# Values estimated by a neural network for real and hypothetical materials (not calculations)

| Crystal | Method | Interfacial energy σ [J m-2] |
|---|---|---|
| ScIr on SiGe(001) | ML-r2SCAN | 0.61 |